Rough figures, taken from calculations and perturbed at random.

Approximate HSE06 + spin-orbit coupling n-SBH change for substitutional S on Ge site 3 (4 Ti and 3 Si neighbors) in the amorphous Ti0.50(Si,Ge)0.50 contact film on Si0.5Ge0.5 (wide sample 3): -0.1 eV.
[approximate r2SCAN (VASP, relaxed, k points: 4)] The n-SBH change for B for Si in plane 3 (site 1, with 4 Si as neighbours) at a contact of amorphous Ni0.50Si0.50 on Si, sample 4 is 0.28 eV.
Approximate HSE06 + spin-orbit coupling puts the n-SBH change for Sb in a void of the film (site 1, with 1 Ti, 4 Ge and 5 Si as neighbours) at a contact of amorphous Ti0.50(Si,Ge)0.50 on Si0.5Ge0.5, sample 14 at 0.4 eV.
In the approximate HSE06 (VASP, unrelaxed, k points: 2) description of sample 4 of the interface between amorphous Ti0.62(Si,Ge)0.38 and the underlying Si0.5Ge0.5 with Al-for-Ge substitution in the film (site 6, adjacent to 7 Ti and 2 Si), the n-SBH change is about 0.08 eV.
As for a-Pt0.50Si0.50/Si (contact sample 3, dopant: In_Si, plane 3, site 1, NN: 4 Si), the n-SBH change with approximate HSE06 + spin-orbit coupling comes out at 0.02 eV.
Method: approximate HSE06 + spin-orbit coupling; property: n-SBH change; structure: C substituting for Ge in plane 2 (site 5, 3 Ge and 1 Si neighbors) at the a-Ti0.50(Si,Ge)0.50/Si0.5Ge0.5 interface, wide sample 9; value: about -0.02 eV.
For Se for Si in plane 2 (site 2, with 4 Si as neighbours) at a contact of amorphous Ni0.50Si0.50 on Si, sample 4, the approximate HSE06 + spin-orbit coupling n-SBH change is about -0.77 eV.
